# Neural-network predictions

ML-r2SCAN run on WRh2Sn4Ni3AlCa2 (space group P21/m, no. 11) finished: ε_2^inter(2 eV) = 17.3